We used a machine-learned model to estimate what the named method would give for every value below; these are not calculations or measurements. Some random noise has been added.

What does ML-estimated r2SCAN give for the segregation energy (best interface site versus semiconductor bulk, negative values favour pile-up) of an interface between Ni3Ge and Ge(001) containing the Mg_Ge substitutional defect (remark: an idealized interface)? -2.5 eV.
With the ML-estimated r2SCAN functional, the interfacial dopant segregation energy for the O interstitial at the Ge(110) face beneath a layer of RhTe2 (remark: an idealized interface) works out to about -0.1 eV.
Here the bulk-to-interface transfer energy (dopant energy at the best interface site minus that in the semiconductor) for the Na_i defect at the Ge(001) face beneath a layer of amorphous Lu2O3 (remark: an idealized interface; a learned potential made the glass) is given by ML-estimated r2SCAN as -1.8 eV.
For reference, the ML-estimated r2SCAN interface segregation energy for substitutional B located at the Si(001)/Y2Au (relaxed from COD 2018284) boundary (remark: an idealized interface) is -1.2 eV.
We consider one Li atom in an interstitial position located at the Si(001)/TiB boundary (remark: an idealized interface), for which the ML-estimated r2SCAN dopant segregation energy (best interface site relative to the semiconductor interior, negative if the interface is preferred) is 0.1 eV.
If ML-estimated r2SCAN is used for a single S atom replacing Si at the buried interface of Ir2Si-covered Si(110) (remark: an idealized interface), the resulting interface segregation energy (lowest-energy interface site minus semiconductor bulk site) is -2.4 eV.
